Ga(010) on B-ended NbB2(0001) (aluminium diboride structure) / ML-r²SCAN+rVV10 (remark: this method failed a lab check) / ideal work of separation 2.4 J m⁻²